# Neural-network predictions

- RhAs on c-BN(110): ML-r²SCAN with HSE06 band edges (remark: this method failed a lab check) hole barrier 2.92 eV
- Na6ZrO5 in I4mm: ML-r2SCAN distance to the next conduction band 1.78 eV
- ZrNiRhIr in Pmmm: ML-r2SCAN permittivity at 633 nm (ε2) 22.1
- Sc2MnPd9 in P4/mmm: ML-r2SCAN mean sound speed 2.70 km/s
- La8Mg4Mo6O27 in Pmm2: ML-r²SCAN+U lead of parallel spins over the best other order -36 meV per magnetic atom
- Se11H16N2Si2S in P-1: ML-r²SCAN+rVV10 shifted to the HSE06 gap predicted onset above band gap 0.163 eV
- Hf3Zn5Fe8Ag8 in P4mm: ML-r2SCAN daylight through a 10 nm film 25.2 %
- NbS2Br2 in C2/m: ML-r²SCAN+rVV10 shifted to the HSE06 gap birefringence at 589 nm 0.26
- NaHgP in P4/nmm: ML-r2SCAN net moment 0.000 μB/atom
- La2ScPt9 in P-6m2: ML-r2SCAN interband ε2 (2 eV) 26.2
- Ta2Bi2B2O11 in P1: ML-r²SCAN and PBEsol+U largest shear thickness coupling k2 11.9 %
- ordered In0.875Ga0.125P in F-43m, native P interstitial, at the chemical potential limit most favorable to the defect: ML-r²SCAN+rVV10 with HSE06 band edges (remark: further charges may be stable) formation energy with Fermi level at valence band top (charge +2) 2.04 eV